Machine-learning estimates, not calculations

Compound	System	Method	Result
2H-tungsten diselenide	titanium-oxygen pair (Ti(W)–O(Se))	ML-HSE06	pair binding energy ((O(Se)–Ti(W))^2- from O(Se)^0 + Ti(W)^2-, isolated defects minus complex) 0.32 eV
ferroelectric orthorhombic hafnium oxide	nitrogen-silicon pair (N(i)–Si(Hf))	surrogate HSE06	pair binding energy ((Si(Hf)–N(i))^- from Si(Hf)^0 + N(i)^-, isolated defects minus complex) 1.13 eV